Estimated by a model fitted to DFT

CuAu(001)/bcc W(100) junction / surrogate r2SCAN+rVV10 / interface separation energy 4.52 J/m^2
CaO2(001)/Mg3Sb2(10-11) junction / surrogate r2SCAN+rVV10 / interface separation energy 0.65 J/m^2
Ag2O(110)/ScAlN2(110) [wurtzite (10-10)] junction / surrogate r2SCAN+rVV10 / interface separation energy 1.96 J/m^2
RuAl(110)/WO2(100) stack / surrogate r2SCAN+rVV10 (remark: this method has passed no lab check, and failed one on pairs that react) / work of interfacial separation per unit area 2.3 J/m^2
TiH2(112)/Ti2AlC(0001) junction / surrogate r2SCAN+rVV10 / interface separation energy 3.06 J/m^2
P42/mnm MoO2(001) on Fd-3m Ge(111) / surrogate r2SCAN+rVV10 (remark: this method failed a lab check: work of separation) / interface separation energy 1.42 J/m^2
GaS(0001)/Ag2SeO4(001) junction / surrogate r2SCAN+rVV10 / interface separation energy 0.36 J/m^2
PdCu3(100)/YGa2(11-20) junction / surrogate r2SCAN+rVV10 / interface separation energy 3.21 J/m^2
NdSe(100)/TiGa3(112) junction / surrogate r2SCAN+rVV10 / interface separation energy 1.53 J/m^2
Al(110)/TiTc(111) junction / surrogate r2SCAN+rVV10 / interface separation energy 5.48 J/m^2
Pd5B2(100)/RbI(110) junction / surrogate r2SCAN+rVV10 (remark: this method failed a lab check: work of separation) / interface separation energy 0.72 J/m^2
Ti2InN(0001)/VB(010) junction / surrogate r2SCAN+rVV10 / interface separation energy 5.7 J/m^2
K(110)/YOF(0001) stack / surrogate r2SCAN+rVV10 (remark: this method failed a lab check: a work of adhesion's change between two substrates) / work of interfacial separation per unit area 0.42 J/m^2
Fm-3m RbF(100) on P-3m1 Pr2O2S(01-11) / surrogate r2SCAN+rVV10 / interface separation energy 0.51 J/m^2
Zr(0001)/TaB(111) stack / surrogate r2SCAN+rVV10 (remark: this method has passed no lab check, and failed one on pairs that react) / work of interfacial separation per unit area 4.72 J/m^2
TiSe(10-10)/Ni(100) junction / surrogate r2SCAN+rVV10 / interface separation energy 3.16 J/m^2
Sn(100)/TiSi-ended Ti5Si3(0001) stack / surrogate r2SCAN+rVV10 (remark: this method has passed no lab check, and failed one on pairs that react) / work of interfacial separation per unit area 1.79 J/m^2
I4/mmm ZrH2(101) on Pnma ThSe2(101) / surrogate r2SCAN+rVV10 (remark: this method failed a lab check: work of separation) / interface separation energy 0.8 J/m^2
Fm-3m TaN(100) on R-3m Bi4Se3(0001) / surrogate r2SCAN+rVV10 / interface separation energy 1.24 J/m^2
LaCd(111)/Na2HgO2(110) junction / surrogate r2SCAN+rVV10 (remark: this method failed a lab check: work of separation) / interface separation energy 2.29 J/m^2
Sc(0001)/WO2(100) stack / surrogate r2SCAN+rVV10 (remark: this method has passed no lab check, and failed one on pairs that react) / work of interfacial separation per unit area 3.31 J/m^2
Ti(10-10)/SrZnF4(001) junction / surrogate r2SCAN+rVV10 (remark: this method failed a lab check: work of separation) / interface separation energy 1.71 J/m^2
P6/mmm YCo5(10-10) on I4/mmm Ba2ZnN2(101) / surrogate r2SCAN+rVV10 (remark: this method failed a lab check: work of separation) / interface separation energy 0.85 J/m^2
Fd-3m NdPt2(111) on R-3m LiCoO2(0001) / surrogate r2SCAN+rVV10 (remark: this method failed a lab check: work of separation) / interface separation energy 2.42 J/m^2